# Properties predicted by machine learning for materials that may not exist

With an ML model of a dielectric-dependent hybrid+SOC, we obtain for the Ba0.5Sr0.5TiO3/Ba0.5Pb0.5ZrO3 heterojunction on a (001) SrTiO3 substrate (remark: this method failed a lab check) a hole barrier from Ba0.5Sr0.5TiO3 into Ba0.5Pb0.5ZrO3 of -0.46 eV.
Calculations on the AgTa0.75Sb0.25O3/KNb0.25Sb0.75O3 heterojunction on a (001) SrSnO3 substrate with an ML model of a dielectric-dependent hybrid+SOC (remark: this method failed a lab check) yield a hole barrier from AgTa0.75Sb0.25O3 into KNb0.25Sb0.75O3 of 0.58 eV.
With an ML model of a dielectric-dependent hybrid+SOC, we obtain for the AgNbO3/KNbO3 heterojunction on a (001) K0.5Na0.5TaO3 substrate (remark: this method failed a lab check) a hole barrier from AgNbO3 into KNbO3 of 0.73 eV.
Calculations on the BaSnO3/KSbO3 heterojunction on a (001) SrTiO3 substrate with an ML model of a dielectric-dependent hybrid+SOC (remark: this method failed a lab check) yield a hole barrier from BaSnO3 into KSbO3 of -0.05 eV.
With an ML model of a dielectric-dependent hybrid+SOC, we obtain for the SrZr0.75Hf0.25O3/SrZrO3 heterojunction on a (001) LaInO3 substrate (remark: this method failed a lab check) a hole barrier from SrZr0.75Hf0.25O3 into SrZrO3 of 0.01 eV.
Calculations on the Sr0.5Ca0.5SnO3/AgTa0.5Nb0.5O3 heterojunction on a (001) NdGaO3 substrate with an ML model of a dielectric-dependent hybrid+SOC (remark: this method failed a lab check) yield a hole barrier from Sr0.5Ca0.5SnO3 into AgTa0.5Nb0.5O3 of -1.54 eV.
Calculations on the Sr0.5Ca0.5HfO3/K0.5Ag0.5NbO3 heterojunction on a (001) PbSnO3 substrate with an ML model of a dielectric-dependent hybrid+SOC (remark: this method failed a lab check) yield a hole barrier from Sr0.5Ca0.5HfO3 into K0.5Ag0.5NbO3 of -0.86 eV.
Calculations on the Sr0.5Pb0.5ZrO3/SrZrO3 heterojunction on a (001) PbHf0.75Ti0.25O3 substrate with an ML model of a dielectric-dependent hybrid+SOC (remark: this method failed a lab check) yield a hole barrier from Sr0.5Pb0.5ZrO3 into SrZrO3 of 1.34 eV.
With an ML model of a dielectric-dependent hybrid+SOC, we obtain for the Sr0.5Ca0.5SnO3/KTaO3 heterojunction on a (001) KNbO3 substrate (remark: this method failed a lab check) a hole barrier from Sr0.5Ca0.5SnO3 into KTaO3 of -0.50 eV.
Calculations on the β-Al0.75Ga1.25O3/β-Al1.5Ga0.5O3 heterojunction on a (−201) β-Ga2O3 substrate with an ML model of a dielectric-dependent hybrid+SOC (remark: this method failed a lab check) yield a hole barrier from β-Al0.75Ga1.25O3 into β-Al1.5Ga0.5O3 of 0.25 eV.
With an ML model of a dielectric-dependent hybrid+SOC, we obtain for the NaTa0.5Sb0.5O3/K0.5Ag0.5TaO3 heterojunction on a (001) PbTiO3 substrate (remark: this method failed a lab check) a hole barrier from NaTa0.5Sb0.5O3 into K0.5Ag0.5TaO3 of -0.77 eV.
Calculations on β-Al1.5In0.5O3/β-Al0.5In0.5GaO3 on β-Al1.25In0.25Ga0.5O3(010) with an ML model of a dielectric-dependent hybrid+SOC (remark: this method failed a lab check) yield a hole barrier from β-Al1.5In0.5O3 into β-Al0.5In0.5GaO3 of -0.46 eV.
With an ML model of a dielectric-dependent hybrid+SOC, we obtain for the AgTa0.25Sb0.75O3/PbTiO3 heterojunction on a (001) SrTiO3 substrate (remark: this method failed a lab check) a hole barrier from AgTa0.25Sb0.75O3 into PbTiO3 of -0.68 eV.
Calculations on K0.5Na0.5Ta0.25Nb0.75O3/SrHf0.25Sn0.75O3 on CaZrO3(001) with an ML model of a dielectric-dependent hybrid+SOC (remark: this method failed a lab check) yield a hole barrier from K0.5Na0.5Ta0.25Nb0.75O3 into SrHf0.25Sn0.75O3 of 0.72 eV.
Calculations on the β-Al0.5In0.25Ga1.25O3/β-Al1.25Ga0.75O3 heterojunction on a (010) β-Al0.25In0.25Ga1.5O3 substrate with an ML model of a dielectric-dependent hybrid+SOC (remark: this method failed a lab check) yield a hole barrier from β-Al0.5In0.25Ga1.25O3 into β-Al1.25Ga0.75O3 of 0.16 eV.
Calculations on β-AlIn0.25Ga0.75O3/β-Al0.75In0.5Ga0.75O3 on β-Al0.75In0.25GaO3(−201) with an ML model of a dielectric-dependent hybrid+SOC (remark: this method failed a lab check) yield a hole barrier from β-AlIn0.25Ga0.75O3 into β-Al0.75In0.5Ga0.75O3 of -0.36 eV.
Calculations on the β-Al1.25In0.5Ga0.25O3/β-Al0.75Ga1.25O3 heterojunction on a (010) β-Al1.5In0.5O3 substrate with an ML model of a dielectric-dependent hybrid+SOC (remark: this method failed a lab check) yield a hole barrier from β-Al1.25In0.5Ga0.25O3 into β-Al0.75Ga1.25O3 of -0.18 eV.
Calculations on the BaTiO3/NaSbO3 heterojunction on a (001) KTaO3 substrate with an ML model of a dielectric-dependent hybrid+SOC (remark: this method failed a lab check) yield a hole barrier from BaTiO3 into NaSbO3 of 0.84 eV.
With an ML model of a dielectric-dependent hybrid+SOC, we obtain for the CaZrO3/NaSbO3 heterojunction on a (001) CaZrO3 substrate (remark: this method failed a lab check) a hole barrier from CaZrO3 into NaSbO3 of 0.20 eV.
Calculations on the KTaO3/LaGa0.75Sc0.25O3 heterojunction on a (001) La0.5Y0.5Sc0.5Lu0.5O3 substrate with an ML model of a dielectric-dependent hybrid+SOC (remark: this method failed a lab check) yield a hole barrier from KTaO3 into LaGa0.75Sc0.25O3 of 0.03 eV.
Calculations on the LaGa0.25Sc0.75O3/LaScO3 heterojunction on a (001) PrScO3 substrate with an ML model of a dielectric-dependent hybrid+SOC (remark: this method failed a lab check) yield a hole barrier from LaGa0.25Sc0.75O3 into LaScO3 of 0.01 eV.
Calculations on CaTi0.5Ge0.5O3/AgTaO3 on KTaO3(001) with an ML model of a dielectric-dependent hybrid+SOC (remark: this method failed a lab check) yield a hole barrier from CaTi0.5Ge0.5O3 into AgTaO3 of -0.68 eV.
With an ML model of a dielectric-dependent hybrid+SOC, we obtain for β-In0.25Ga1.75O3/β-Al0.75Ga1.25O3 on β-Al0.25In0.25Ga1.5O3(001) (remark: this method failed a lab check) a hole barrier from β-In0.25Ga1.75O3 into β-Al0.75Ga1.25O3 of 0.02 eV.
Calculations on β-Al0.75In0.25GaO3/β-Al0.5In0.5GaO3 on β-Ga2O3(−201) with an ML model of a dielectric-dependent hybrid+SOC (remark: this method failed a lab check) yield a hole barrier from β-Al0.75In0.25GaO3 into β-Al0.5In0.5GaO3 of -0.37 eV.